Estimates for ideal, clean interfaces

Calculations on F-43m NiMnSb(110) on P21/m Nb2Se3(10-1) with ML-estimated r²SCAN+rVV10 yield a work of separation of 0.99 J m-2.

With ML-estimated r²SCAN+rVV10, we obtain for ScGe2(010) on a RuAl(100) substrate a work of separation of 5.07 J m-2.

Calculations on MgAu(110) on a Ta(100) substrate with ML-estimated r²SCAN+rVV10 yield a work of separation of 2.93 J m-2.

Calculations on YPd3(111) on a Ti3O(0001) substrate with ML-estimated r²SCAN+rVV10 yield a work of separation of 4.26 J m-2.

Calculations on the NaF(110)–Ca(111) interface with ML-estimated r²SCAN+rVV10 (remark: this method failed a lab check: a work of adhesion's change between two substrates) yield a work of separation of 0.73 J m-2.

With ML-estimated r²SCAN+rVV10, we obtain for YH2(110) on a LaRu2(110) substrate a work of separation of 2.57 J m-2.

With ML-estimated r²SCAN+rVV10, we obtain for K(100) on a Bi2Te2Se(0001) substrate (remark: this method failed a lab check: work of separation) a work of separation of 0.63 J m-2.

Calculations on Zr3Ge(100) on a hexagonal MoS2(0001) substrate with ML-estimated r²SCAN+rVV10 (remark: this method failed a lab check: work of separation) yield a work of separation of 1.66 J m-2.

With ML-estimated r²SCAN+rVV10, we obtain for BiPO4(10-10) on a LuNbO4(110) substrate a work of separation of 1.15 J m-2.

Calculations on Ca2PI(0001) on a TlBiS2(01-12) substrate with ML-estimated r²SCAN+rVV10 yield a work of separation of 0.84 J m-2.

With ML-estimated r²SCAN+rVV10, we obtain for Ho(0001) on a KTbS2(10-14) substrate (remark: this method failed a lab check: work of separation) a work of separation of 1.63 J m-2.

Calculations on Cu2HgGeS4(110) on a HgCdTe2(100) [zincblende (110)] substrate with ML-estimated r²SCAN+rVV10 yield a work of separation of 0.41 J m-2.